# A fitted model's guesses for real and hypothetical materials (not calculations)

At the ML-r²SCAN level, the (104) facet of NdSmMgSi₂ [P4/mmm] shows a surface energy γ of 1.1 J m-2. At the ML-r²SCAN level, ZrHg₃Si₂ [C2/m] shows a shear modulus μ of 20 GPa. At the ML-r²SCAN level, CoPt on Si(001) shows an areal energy density of the interface of -1.3 J m-2. At the ML-r²SCAN+rVV10 level, Ba₃Bi₄ [P2₁3] shows an average electron effective mass of 1.2 m_e.